Estimates, from a fitted model

ML-estimated bandgap [electron-volts]
La2SeI2O11, 4.44
Ba4Ru6S19, 0.92
AuP3, 0.80
Ba(BiO2)2, 3.00
Pb2Al6H4O13, 4.45
Ca2EuBi2, 0.59
Ba3LaSb3, 0.49
InSb2O0.16S3.84Cl, 1.86